Calculated results with some random noise added

{"formula": "ferroelectric orthorhombic HfO2", "case": "Ti_Hf-O_i pair", "xc": "approximate HSE06", "remark": "Ti_Hf–O_i(-6) may not be converged", "ε(-4/-6) referenced to the valence band edge [eV]": 6.2}
{"formula": "bixbyite In2O3", "case": "vacant indium site beside gallium at an indium site", "xc": "approximate HSE06", "transition level above valence band (0/-1) [eV]": 1.56}
{"formula": "4H-SiC", "case": "P on Si's site next to a vacancy of C", "xc": "approximate HSE06", "transition level above valence band (+1/0) [eV]": 2.37}
{"formula": "beta-Si3N4", "sg": "P63/m", "case": "P_Si-V_Si complex", "xc": "approximate HSE06", "remark": "the host may rearrange around P_Si–v_Si(+1); the host may rearrange around P_Si–v_Si(0); P_Si–v_Si can rearrange into a lower defect", "(+1/0) level measured from the valence band maximum [eV]": 0.26}
{"formula": "wurtzite AlN", "sg": "P63mc", "case": "one N atom in an interstitial position as a nearest neighbour of Y at a site normally held by Al", "xc": "approximate HSE06", "ε(+2/+1) − E_V [eV]": 0.6}
{"formula": "c-BN", "case": "Mg-on-B substitution paired with C at a site normally held by B at nearest-neighbour distance", "xc": "approximate HSE06", "position of the +1/0 level above the VBM [eV]": 0.1}
{"formula": "α-quartz SiO2", "case": "nearest-neighbor pair of a sodium atom at an interstitial site and substitutional sulfur on the oxygen sublattice", "xc": "approximate HSE06", "ε(0/-1) referenced to the valence band edge [eV]": 5.83}
{"formula": "monoclinic ZrO2", "case": "single Y atom replacing Zr as a nearest neighbour of F on the O sublattice", "xc": "approximate HSE06", "transition level above valence band (0/-1) [eV]": 5.41}
{"formula": "wurtzite GaN", "sg": "P63mc", "case": "substitutional Si on the Ga site and the Ga monovacancy side by side", "xc": "approximate HSE06", "location of ε(+1/0) above the valence band edge [eV]": 1.13}
{"formula": "silicon", "case": "Pt_Si-Sn_Si complex", "xc": "approximate HSE06", "ε(+2/+1) referenced to the valence band edge [eV]": 0.28}
{"formula": "rutile SnO2", "case": "In on Sn's site next to Sb on Sn's site", "xc": "approximate HSE06", "thermodynamic charge transition level (+1/0) from the valence band [eV]": 0.18}
{"formula": "θ-Al2O3", "case": "Mg on the Al sublattice with F occupying one O site as its nearest neighbour", "xc": "approximate HSE06", "0/-2 thermodynamic level (from VBM) [eV]": 6.93}
{"formula": "zircon-type ZrSiO4", "case": "1NN complex of Y substituting for Zr with the V_O defect", "xc": "approximate HSE06", "+1/-1 charge-state transition energy above the VBM [eV]": 3.36}
{"formula": "rutile GeO2", "sg": "P42/mnm", "case": "F at an O site paired with a Ge vacancy", "xc": "approximate HSE06", "remark": "F_O–v_Ge(+1) can rearrange into a lower defect; the host may rearrange around F_O–v_Ge(+1); the host may rearrange around F_O–v_Ge(0); F_O–v_Ge can rearrange into a lower defect", "transition level above valence band (+1/0) [eV]": 0.68}